Machine-learning estimates, not calculations

Ti3Se4(10-10) on AlGaN2(100) [wurtzite (11-20)] | ML-predicted r2SCAN+rVV10 (remark: this method failed a lab check: work of separation) | work of interfacial separation 1.24 J/m^2